{"formula": "BaTiSi2O7", "sg": "C2", "case": "(11-3) surface", "xc": "ML-r²SCAN", "valence band maximum below the vacuum level [eV]": 6.45}